Rb2NaAgSe2 (Ibam), neutral Se vacancy, Se-rich; ML-r2SCAN+rVV10; ΔE_f: 3.43 eV
SnGe2O6 (#12); ML-r2SCAN+U; m_h*: 2.21 m_0
Ti15RuN8 (1 0 0) (#44); ML-r2SCAN; hydrogen adsorption energy calculated with the r²SCAN functional: -1.21 eV
CuGa3As2Te2 (P-4m2), Mg on Ga's site; ML-r2SCAN+rVV10 with HSE06 band edges (remark: further charges may be stable); transition level ε(+/0) measured from the VBM: 0.01 eV
Zr2HfC3 (P-3m1), (0001) surface; ML-RPBE; E_ad of H using RPBE: -0.92 eV
amorphous Nb60Zr40 oxide; ML-r2SCAN with HSE06's shift (remark: a learned potential made the glass; this method failed a lab check); predicted E_g (Tauc): 4.27 eV
Hf2Ca7 (#69); ML-r2SCAN; bulk modulus K: 23.2 GPa
PbSnSi2Te4 (0 1 0) (#8); ML-r2SCAN+rVV10; surface energy: 0.40 J/m²
HgMgCrF6 (#14), 300 K; ML-r2SCAN+U; lattice thermal conductivity without isotope scattering: 1.63 W/mK
In0.6875Ga0.3125As0.6875P0.3125/AlAs0.75Sb0.25 on InP(001); ML-HSE06 + SOC (remark: this method failed a lab check); conduction band step from the first layer to the second layer: 0.67 eV
amorphous SiO2/HfO2 interface modified by an oxide layer of 50 at.% Be and 50 at.% Pr on a cation basis; ML-r2SCAN (remark: a learned potential made the glass; this method failed a lab check; the HfO2 is largely crystalline); threshold voltage shift: -0.331 V
La6FeGe2S14 (10-10) (#143); ML-r2SCAN; ionization energy: 4.51 eV
BaSiSb18O42 (#146); ML-r2SCAN; high-frequency dielectric constant: 4.27
Zr2InRu (#225); ML-r2SCAN; ħω_p: 4.23 eV
Hf3Rh2FeIn3 (20-21) (#174); ML-LDA; surface energy: 1.88 J/m²
HfO2 with a Be3Hf metal gate; ML-r2SCAN (remark: a learned potential made the glass); unrelaxed work of adhesion: 3.53 J/m²
amorphous AlSe (atomic ratio Al:Se = 19:81); ML-r2SCAN+rVV10 (remark: a learned potential made the glass); mass density: 4.03 g/cm3
Ba3TaCr6B8 (#107), B(i) diffusion, path: the easiest; ML-r2SCAN on a learned potential's paths; migration energy ΔE_m: 1.47 eV
La3Sc3Co2C6 (#63); ML-PBEsol; rigidity modulus: 49 GPa
Sr2Ag2NpS5 (C2/m), (31-1) surface, from the bulk band edges; ML-HSE06; ionization energy: 5.21 eV
Nb2Ni3Ge2IrPt4 (#160); ML-HSE06; predicted band gap: 0.00 eV
PrCd(111)/cubic HfO2(111); ML-r2SCAN+rVV10 with HSE06 band edges (remark: this method failed a lab check; 4f levels left out); Schottky barrier height for electrons: 0.83 eV
Mn2Zr3S8 (P222), S on Zr's site; ML-HSE06 (remark: further charges may be stable); transition level ε(+/0) measured from the VBM: 0.42 eV
monolayer HfS2 on Os(0001); ML-r2SCAN+rVV10 with HSE06 band edges (remark: this method failed a lab check); Schottky barrier height for electrons: 0.44 eV
CuRhO2(11-20) deposited on DyCl3(010); ML-r2SCAN+rVV10 with HSE06 band edges (remark: 4f levels left out); valence band step from the substrate to the film: 2.82 eV
amorphous S30Se70; ML-HSE06 (remark: a learned potential made the glass); predicted bandgap energy with band tails omitted: 2.50 eV
AcTaO4 (#13); ML-r2SCAN+rVV10; predicted band gap: 4.61 eV
TiW4SiB2 (I4/mcm); ML-r2SCAN; bulk modulus K: 300 GPa
C11H13NO (#4); ML-r2SCAN; electronic contribution to the dielectric constant from r2SCAN: 2.75
ScRuRh2In2 (#99); ML-PBEsol; rigidity modulus: 64 GPa
MgRh (20-21) (#194); ML-RPBE; surface energy: 1.20 J/m²
MnFe2Au6 (C2/m); ML-r2SCAN+rVV10; predicted band gap: 0.00 eV